Approximate values from a learned model (not first-principles results)

ML-DFT (r2SCAN) run on amorphous niobium aluminum titanium oxide (Nb₀.₃₉Al₀.₃₈Ti₀.₂₃O₂.₀₀₅) (remark: a learned potential made the glass) finished: static dielectric constant = 17.8
ML-DFT (r2SCAN) run on Ni3Sb on InGaP2(001) finished: interfacial energy γ = 0.36 J m⁻²
ML-hybrid DFT (HSE06) run on As1 K2 S3 (#12), (111) facet, from the bulk band edges finished: valence band maximum below the vacuum level = 5.30 eV
ML-DFT (r2SCAN) run on amorphous SiO2/HfO2 with an oxide layer of 75% Sc and 25% C (remark: a learned potential made the glass; this method failed a lab check; the HfO2 is largely crystalline) finished: ΔV_th = -0.178 V
ML-PBE0 run on Mg1 O16 Sr1 Ti7 (#1) finished: estimated band gap = 5.30 eV
ML-r²SCAN+rVV10 run on CoAl(110)/B-terminated ScB₂(11−21) (aluminium diboride structure) stack (remark: this method failed a lab check) finished: interfacial cleavage energy = 4.04 J m⁻²
ML-DFT (r2SCAN) run on Bi6 Hf1 Mg1 O18 Sr6 (#5), (210) facet finished: surface energy σ = 0.66 J m⁻²
ML-r²SCAN+rVV10 with HSE06 band edges run on rhombohedral NaYS₂(10-14)/orthorhombic MoO₃(100) stack finished: VBO (NaYS₂ relative to MoO₃) = 2.69 eV
ML-r²SCAN+rVV10 run on cementite-type Cr₃C(011)/L10 MnPt(001) stack (remark: this method failed a lab check) finished: work of separation (WoS) = 4.68 J m⁻²
ML-DFT (r2SCAN) run on C1 Nb2 Si1 (#194) (remark: without LO-TO splitting) finished: highest optical phonon frequency at Γ = 634 cm-1
ML-HSE06+SOC run on InGaP (50% In)/InAlAs (56.25% In) heterojunction, (001) orientation, at the in-plane lattice constant of GaAs (remark: this method failed a lab check) finished: VBO (In₀.₅Ga₀.₅P relative to In₀.₅₆₂₅Al₀.₄₃₇₅As) = -0.43 eV
ML-hybrid DFT (HSE06) run on CaGe3Bi2Se13 (Pm) finished: estimated band gap = 1.46 eV
ML-HSE06+SOC run on HgZnS (50% Hg)/ZnS₀.₁₂₅Se₀.₈₁₂₅Te₀.₀₆₂₅ heterojunction, (001) orientation, at the in-plane lattice constant of GaAs (remark: this method failed a lab check) finished: VBO (Hg₀.₅Zn₀.₅S relative to ZnS₀.₁₂₅Se₀.₈₁₂₅Te₀.₀₆₂₅) = -0.37 eV
ML-DFT (r2SCAN) run on P1 Pd1 Si1 (#9), temperature: 300 finished: lattice contribution to the thermal conductivity at 300 K (directional average, single isotope per element, r2SCAN + BTE) = 19.6 W/m-K
ML-r²SCAN+rVV10 run on a-Te-Sb-S-Ge (27 at.% Sb, 13 at.% S and 6 at.% Ge, balance Te) (remark: a learned potential made the glass) finished: mass per unit volume = 5.45 g/cm3
ML-DFT (r2SCAN) run on a-Co₃Zr₂Si₅ (remark: a learned potential made the glass) finished: mass per unit volume = 6.01 g/cm3